Machine-learning estimates, not calculations

formula  theory  remark  work of separation [J/m²]
tetragonal Cu₂ZnGeSe₄(101) with a hexagonal TaB₂(101̄1) overlayer  ML-estimated r2SCAN+rVV10  this method failed a lab check: work of separation  1.26
Immm Nb3B4(101) on Fm-3m Au(110)  ML-estimated r2SCAN+rVV10  -  3.5
R-3m Cs2O(0001) on F-43m InP(111)B  ML-estimated r2SCAN+rVV10  -  0.82
rhombohedral Fe₂O₃(0001) with a SiO₂(101) (P4₁2₁2) overlayer  ML-estimated r2SCAN+rVV10  -  1.21
tetragonal TaRu(101) with a cubic PdCu₃(111) overlayer  ML-estimated r2SCAN+rVV10  -  4.34
P63/mmc BN(0001) on R-3m YOF(01-12)  ML-estimated r2SCAN+rVV10  -  0.32
tetragonal SrNb₄O₆(001) with a cubic Pd₃Sn(100) overlayer  ML-estimated r2SCAN+rVV10  -  1.72
Pm-3m LaZn(110) on Pm-3m AuZn(110)  ML-estimated r2SCAN+rVV10  -  2.41